Task: estimate the ML-r2SCAN+rVV10 result for the (100) facet of cubic titanium silicide (TiSi) in Fm3̄m, cubic.
Answer: surface energy 1.23 J m-2

Q: What does ML-r2SCAN+rVV10 give for CdTl2Cl2F2 in C2/m?
A: The mh* is 1.57 mₑ.

Task: estimate the ML-r2SCAN+rVV10 result for V_{Al} (q = 0) in tetragonal aluminum tin sulfide (Al₂SnS₄) in P4₃2₁2, tetragonal (Al-rich).
Answer: defect formation enthalpy ΔHf 4.64 eV

Q: What does ML-r2SCAN+rVV10 give for triclinic Sn₄As₃PS₁₀ in P1̄, triclinic?
A: The κL (avg., isotopically pure, 300 K, r2SCAN-BTE) is 0.56 W/mK.